Machine-learning estimates, not calculations

compound & symmetry & case & method & remark & result \\
\hline
zincblende GeSi & F$\bar{4}$3m, cubic & tin–gallium complex ($\mathrm{Sn_{Ge}}$–$\mathrm{Ga_{Ge}}$), alloy in an ordered configuration & ML-predicted HSE06 & - & association energy for neutral pair from neutral constituents (positive if bound) 0 eV \\
wurtzite zinc(II) oxide & P6$_{3}$mc, hexagonal & silicon–indium complex ($\mathrm{Si_{O}}$–$\mathrm{In_{Zn}}$) & estimated HSE06 & - & association energy for ($\mathrm{In_{Zn}}$-$\mathrm{Si_{O}}$)$^{+1}$ formed from $\mathrm{In_{Zn}}^{+1}$ + $\mathrm{Si_{O}}^{0}$ (positive if bound) 0.23 eV \\
theta-aluminium oxide & - & nitrogen–chlorine complex ($\mathrm{N_{O}}$–$\mathrm{Cl_{O}}$) & ML-estimated HSE06 & shallow levels aren't counted & donor level (0/+1) above E$_{v}$ 2.04 eV \\
cubic gallium(III) arsenide & - & tin–potassium complex ($\mathrm{Sn_{Ga}}$–$\mathrm{K_{Ga}}$) & ML-estimated HSE06 & - & association energy for E$_{F}$ at midgap (positive if bound) 0.51 eV \\